Estimated by a model fitted to DFT

Task: estimate the surrogate r2SCAN+rVV10 result for Rh(111) on TlBiTe2(0001) (remark: this method failed a lab check: work of separation).
Answer: separation work 1 J/m²

Q: What does surrogate r2SCAN+rVV10 give for BiTaO4(010) on GaPO4(10-10)?
A: The separation work is 0.3 J/m².

Q: What does surrogate r2SCAN+rVV10 give for Li(110) on top of PdCoO2(01−11) (remark: this method has passed no lab check, and failed one on pairs that react)?
A: The ideal work of separation (W_sep) is 3.5 J/m².

Task: estimate the surrogate r2SCAN+rVV10 result for V(100) on RbGeI3(100) (remark: this method failed a lab check: work of separation).
Answer: separation work 1.6 J/m²

Task: estimate the surrogate r2SCAN+rVV10 result for TmMg(100) on NdCd(110).
Answer: separation work 2 J/m²

Q: What does surrogate r2SCAN+rVV10 give for P42/mnm V8N(100) on Fm-3m NbN(100)?
A: The separation work is 4 J/m².

Task: estimate the surrogate r2SCAN+rVV10 result for Ca2AsI(0001) on BaSi2O5(100).
Answer: separation work 0.3 J/m²

Task: estimate the surrogate r2SCAN+rVV10 result for Fm-3m Li2S(111) on I-42d CuInSe2(101).
Answer: separation work 0.4 J/m²

Q: What does surrogate r2SCAN+rVV10 give for PrH2(110) on TmMg(100)?
A: The separation work is 1.8 J/m².

Q: What does surrogate r2SCAN+rVV10 give for ZrSi2(021) on YbIn(100)?
A: The separation work is 2.2 J/m².

Task: estimate the surrogate r2SCAN+rVV10 result for Ni5Ge3(100) on LaMg(110).
Answer: separation work 3.1 J/m²

Task: estimate the surrogate r2SCAN+rVV10 result for Ta2C(10-10) on Ag3Sn(100).
Answer: separation work 3.4 J/m²

Q: What does surrogate r2SCAN+rVV10 give for NaH(100) on Lu2Ti2O7(100)?
A: The separation work is 0.9 J/m².

Q: What does surrogate r2SCAN+rVV10 give for Ti3AlN(110) on RbH(110) (remark: this method failed a lab check: work of separation)?
A: The separation work is 1.4 J/m².

Task: estimate the surrogate r2SCAN+rVV10 result for V2B3(111) on SrSn2As2(0001).
Answer: separation work 1.1 J/m²

Task: estimate the surrogate r2SCAN+rVV10 result for Ti3Al(0001) on FeRh(110).
Answer: separation work 4.2 J/m²